Estimated by a model fitted to DFT

Ni(111) deposited on TiAl-terminated Ti₃AlN(001)
functional: ML-r²SCAN+rVV10
remark: this method has passed no lab check, and failed one on pairs that react
work of separation: 4.18 J/m^2

CoSn₂(100)/Ti₈C₅(0001) interface
functional: ML-r²SCAN+rVV10
work of separation: 3.02 J/m^2

In(101)/SrTl(110) interface
functional: ML-r²SCAN+rVV10
work of separation: 1.25 J/m^2

Sm(0001)/Y₅Ge₃(101̄0) interface
functional: ML-r²SCAN+rVV10
work of separation: 2.27 J/m^2

CoSi(100)/Ta₂GaC(0001) interface
functional: ML-r²SCAN+rVV10
work of separation: 4.71 J/m^2

P42/mnm MgH2(101) on Cmc21 Bi2SiO5(100)
functional: ML-r²SCAN+rVV10
work of separation: 1.66 J/m^2

Im-3m W(110) on Fm-3m LuS(100)
functional: ML-r²SCAN+rVV10
work of separation: 2.33 J/m^2

Pm-3m MgAu(100) on Cmcm SrSn(111)
functional: ML-r²SCAN+rVV10
work of separation: 1.6 J/m^2

CuS(0001)/Hf₃AlN(001) interface
functional: ML-r²SCAN+rVV10
work of separation: 2.95 J/m^2

Fm-3m PbS(100) on P4/nmm BaHBr(001)
functional: ML-r²SCAN+rVV10
work of separation: 0.22 J/m^2

MoSe₂(0001)/ScCl₃(0001) interface
functional: ML-r²SCAN+rVV10
work of separation: 0.25 J/m^2

YMg(111)/SrTiO₃(110) interface
functional: ML-r²SCAN+rVV10
remark: this method failed a lab check: work of separation
work of separation: 1.71 J/m^2